Crystal & Symmetry & Functional & Bulk over shear modulus \\
\hline
Ca6Pr3Co15Sb2P9 & Pnma & ML-r2SCAN & 1.51 \\
AlSeO₄ & Cmcm, No. 63 & ML-r2SCAN+U & 1.62 \\
Ca₅In₆NiPd₄Rh₄ & Cm, No. 8 & ML-r2SCAN & 2.74 \\
SrLa₆Al₂CoS₁₄ & P6₃, No. 173 & ML-r2SCAN & 2.06 \\
ScCrSiBiAu & P4/mbm, No. 127 & ML-r2SCAN+rVV10 & 2.23 \\
Bi₆RuO₁₂ & R3̄, No. 148 & ML-r2SCAN & 3.61 \\
MgRh₄Co₂In & P4/mmm, No. 123 & ML-r2SCAN & 2.17 \\
Ir3Pt5 & Cmmm & ML-r2SCAN & 2.85 \\